ML estimates for materials that may not exist:

a-Ti-Sr-O (cation ratio Ti:Sr = 85:15) by ML-r2SCAN+rVV10 (remark: a learned potential made the glass) => density 4.03 g/cc
a-Ge-Te-S (32 at.% Te and 22 at.% S, balance Ge) by ML-r2SCAN+rVV10 (remark: a learned potential made the glass) => density 4.78 g/cc
a-B29.7Si10.4O48.5N11.4 by ML-r2SCAN+rVV10 (remark: a learned potential made the glass) => density 2.05 g/cc
a-Al-Zr-Ta-O (cation ratio Al:Zr:Ta = 48:39:13) by ML-r2SCAN+rVV10 (remark: a learned potential made the glass) => density 5.03 g/cc
a-Sc-Si-Al-O (cation ratio Sc:Si:Al = 58:27:15) by ML-r2SCAN+rVV10 (remark: a learned potential made the glass) => density 3.31 g/cc
a-La44.8O31.5N23.8 by ML-r2SCAN+rVV10 (remark: a learned potential made the glass) => density 6.03 g/cc
a-Al-Si-B-O (cation ratio Al:Si:B = 65:24:11) by ML-r2SCAN+rVV10 (remark: a learned potential made the glass) => density 2.79 g/cc
a-Si-Al-Ni (35 at.% Al and 9 at.% Ni, balance Si) by ML-r²SCAN (remark: a learned potential made the glass) => density 3.64 g/cc
amorphous Mg15Se52S33 by ML-r2SCAN+rVV10 (remark: a learned potential made the glass) => density 3.40 g/cc
W3Ni2 metallic glass by ML-r²SCAN (remark: a learned potential made the glass) => density 16.07 g/cc
Fe-B-Si-Co metallic glass (18 at.% B, 16 at.% Si and 15 at.% Co, balance Fe) by ML-r²SCAN (remark: a learned potential made the glass) => density 6.95 g/cc
a-La29.7Al7.4B6.6O37.7N18.6 by ML-r2SCAN+rVV10 (remark: a learned potential made the glass) => density 5.57 g/cc
amorphous Hf81Au13Al6 oxynitride with 50% N by ML-r2SCAN+rVV10 (remark: a learned potential made the glass) => density 9.87 g/cc
a-Ta-Sn-Ga-O (cation ratio Ta:Sn:Ga = 40:34:26) by ML-r2SCAN+rVV10 (remark: a learned potential made the glass) => density 6.83 g/cc
a-Zr-Ba-O (cation ratio Zr:Ba = 94:6) by ML-r2SCAN+rVV10 (remark: a learned potential made the glass) => density 5.47 g/cc
amorphous In45Ge24Ta16Al15 oxide by ML-r2SCAN+rVV10 (remark: a learned potential made the glass) => density 6.10 g/cc
Al-Hf metallic glass (18 at.% Hf, balance Al) by ML-r²SCAN (remark: a learned potential made the glass) => density 5.69 g/cc
a-B27Ti12.1O52.9N7.9 by ML-r2SCAN+rVV10 (remark: a learned potential made the glass) => density 2.67 g/cc
a-Si32.7B5.5Al3.8O15.7N42.4 by ML-r2SCAN+rVV10 (remark: a learned potential made the glass) => density 2.84 g/cc
a-Se-S-Sb-Te (21 at.% S, 16 at.% Sb and 14 at.% Te, balance Se) by ML-r2SCAN+rVV10 (remark: a learned potential made the glass) => density 4.53 g/cc
a-Si-Ta-O (cation ratio Si:Ta = 91:9) by ML-r2SCAN+rVV10 (remark: a learned potential made the glass) => density 2.69 g/cc
La-P-Ni metallic glass (22 at.% P and 10 at.% Ni, balance La) by ML-r²SCAN (remark: a learned potential made the glass) => density 6.12 g/cc
a-Te-Ge-In-Se (11 at.% Ge, 9 at.% In and 3 at.% Se, balance Te) by ML-r2SCAN+rVV10 (remark: a learned potential made the glass) => density 5.61 g/cc
a-In-Zr-Sn-Al-O (cation ratio In:Zr:Sn:Al = 39:22:21:18) by ML-r2SCAN+rVV10 (remark: a learned potential made the glass) => density 5.92 g/cc